Rough figures, taken from calculations and perturbed at random

{"compound": "baddeleyite-type HfO2", "system": "vacant O site and the V_Hf defect on neighbouring sites", "method": "approximate HSE06", "remark": "the host may rearrange around v_Hf–v_O(+2); a lower state of v_Hf–v_O(+2) may be missing; the host may rearrange around v_Hf–v_O(+1)", "transition level below conduction band (+2/+1) [eV]": 5.22}